Surrogate-model predictions for real and hypothetical materials.

Calculations on a (011)-oriented surface of ZnGa2TeS3 (P1) with ML-r²SCAN+rVV10 yield an E_surf of 0.63 J/m2.
With ML-r2SCAN, we obtain for a (01-12)-oriented surface of Fe(H2PO2)3 (R-3) an E_surf of 0.17 J/m2.
With ML-r2SCAN, we obtain for Zn3Tl on HfO2, with 2 interfacial O atoms per nm² (remark: a learned potential made the glass) an unrelaxed W_sep of 1.67 J/m2.
With ML-r²SCAN+rVV10, we obtain for the Zr(0001)–WSi2N4 monolayer interface an unrelaxed work of adhesion of 0.79 J/m2.
With ML-r²SCAN+rVV10, we obtain for NbO2(101)/MnPS3(001) (remark: this method failed a lab check) an interfacial work of separation of 0.45 J/m2.
With ML-PBEsol+U, we obtain for Nd2ScNbFe2O10 (P-1) a static relative permittivity of 32.5.
Calculations on NpTa4Ge3WN3 (C2/c) with ML-r2SCAN yield an estimated electronic band gap of 0.00 eV.
Calculations on a (010)-oriented surface of Y2Se3 (Fddd) with ML-r²SCAN+rVV10 yield an ionisation energy of 5.50 eV.